{"compound": "non-crystalline 51.2ZrO₂·25Ta₂O₅·23.8WO₃", "method": "ML-r²SCAN+rVV10", "remark": "a learned potential made the glass", "Young's modulus E [GPa]": 86}